ErClF₂ [Cmcm, No. 63] by ML-r2SCAN+U -> m_h* 1.63 m0
Mg3Ge6BiAs11P4 [P-3m1] by ML-r2SCAN+rVV10 -> electron effective mass m* 0.248 m0
Sc₂MgGa₃ [P6₃/mmc, No. 194] by ML-PBEsol -> shear elastic modulus 52 GPa
Ba₀.₉Lu₀.₁O₁.₀₅/AlGaAs₂ heterojunction by ML-r2SCAN with hybrid band edges (remark: a learned potential made the glass; this method failed a lab check) -> conduction-edge offset (Ba₀.₉Lu₀.₁O₁.₀₅ minus AlGaAs₂) 0.49 eV
ScZrAu₆ [Pmm2, No. 25] by ML-r²SCAN -> predicted energy gap 0.00 eV
P4/nmm TmOI(001) on Fm-3m Co2MnSn(110) by ML-r2SCAN+rVV10 (remark: this method failed a lab check) -> work of separation per unit area 0.37 J m-2
CoTaO₄(1 1 1̄) surface [P2/c, No. 13], from the bulk band edges by ML-HSE06 -> valence band maximum below the vacuum level 8.43 eV
1L MoSSe (Se side down)/HfSiS by ML-r2SCAN+rVV10 with HSE06 band edges (remark: this method failed a lab check) -> Schottky barrier to the conduction band 1.17 eV
K0.5Na0.5Ta0.25Nb0.75O3/K0.5Ag0.5Ta0.25Sb0.75O3 on SrSnO3(001) by an ML model of a dielectric-dependent hybrid+SOC (remark: this method failed a lab check) -> valence band offset E_v(K₀.₅Na₀.₅Ta₀.₂₅Nb₀.₇₅O₃) − E_v(K₀.₅Ag₀.₅Ta₀.₂₅Sb₀.₇₅O₃) 0.01 eV
spinel ZnSc₂O₄, interstitial Zn by ML-r2SCAN with HSE06 band edges (remark: further charges may be stable) -> trap level E_t − E_v (+1/0) 4.36 eV
ordered BaTe₀.₅S₀.₅ [Pmmn, No. 59] by ML-r2SCAN+rVV10 -> bulk modulus 37.7 GPa
melt-quenched amorphous Hf₀.₄₄Al₀.₄₂Ti₀.₁₂Si₀.₀₂O₁.₇₉ by ML-r2SCAN with HSE06's shift (remark: a learned potential made the glass; this method failed a lab check) -> predicted Tauc gap 4.32 eV
Tl₃YAs₂O₆ [P3̄m1, No. 164] by ML-DD-r2SCANH with spin-orbit coupling -> predicted energy gap 4.08 eV
bismite-structured Bi₂O₃(1̄01) covered by Os(0001) by ML-r2SCAN+rVV10 with HSE06 band edges -> Schottky barrier to the conduction band 1.58 eV
KBePO4 [Pna21], interstitial H, in the growth that favours it most by ML-r2SCAN with HSE06 band edges (remark: further charges may be stable) -> defect formation energy at mid-gap 1.86 eV
Ta2CdC [P63/mmc], (10-12) surface by ML-r²SCAN -> workfunction 3.88 eV
Hf₂Au/ZnO(0001) interface by ML-r²SCAN -> interfacial energy γ -4.49 J m-2
W₂SnSe₄S₂ [P3̄m1, No. 164] by ML-r2SCAN+rVV10 -> heat of formation -0.59 eV atom⁻¹
Ge/Zn₀.₅Mg₀.₅S₀.₈₇₅Te₀.₁₂₅ interface, strained to GaAs (001) by ML-HSE06+SOC (remark: this method failed a lab check) -> conduction band offset E_c(Zn₀.₅Mg₀.₅S₀.₈₇₅Te₀.₁₂₅) − E_c(Ge) 0.26 eV
CrTi2Te6 [C2/m] by ML-optB88-vdW -> predicted energy gap 0.00 eV
RbNbO(P₂O₇) [P2₁/c, No. 14], T = 300 K by ML-r²SCAN -> k_L (no isotope scattering) 0.98 W m⁻¹ K⁻¹
β-Al₁.₅In₀.₂₅Ga₀.₂₅O₃/β-AlIn₀.₂₅Ga₀.₇₅O₃ interface, strained to β-Ga₂O₃ (010) by an ML model of a dielectric-dependent hybrid+SOC (remark: this method failed a lab check) -> conduction band offset E_c(β-AlIn₀.₂₅Ga₀.₇₅O₃) − E_c(β-Al₁.₅In₀.₂₅Ga₀.₂₅O₃) -0.35 eV
fcc Ni(111)/α-SnWO₄(010) by ML-r2SCAN+rVV10 (remark: this method failed a lab check) -> work of separation per unit area 1.16 J m-2
Li₄HfTi₂Ge₄ [P6̄2m, No. 189] by ML-HSE06 -> predicted energy gap 0.00 eV